Estimates, from a fitted model

Columns: ML-estimated melting temperature T_m [K]; ML-estimated Young's modulus E [GPa]; ML-estimated Debye temperature θ_D [K]
Ba4Mg6Mn3Si14 1353, 100, 363
Na5InO4 1329, 70, 399
Ag12Ga4S13 1057, 37, 188
OsW3 3040, 410, 357
Ce2Tm4W8O25 2055, 190, 387
CrCd2 (P6/mmm) 1037, 80, 235
Al10In3As13 1561, 100, 344
Mg2Zn 826, 70, 355
Rh2B3 1788, 290, 560
GeMoO4 1532, 280, 623
Zr3N2 2622, 270, 466
CaCu 847, 37, 238
CaZr2B2 1829, 130, 412
selenium hexafluoride 154, 11, 152
Ho6PdO10 2290, 190, 392
Pt3B (Pnma) 1481, 160, 234
Cs3Be7F17 799, 36, 284
FeCu2Sn3Bi8Te18 810, 43, 151
MnCd2 972, 77, 227
RuSn 1770, 180, 301
Rh5Ge3 (P63/mmc) 1626, 190, 323
ScAgS2 1510, 71, 264
Ag2SnPb4Br14 601, 20, 118
Cd2AsI 1029, 32, 148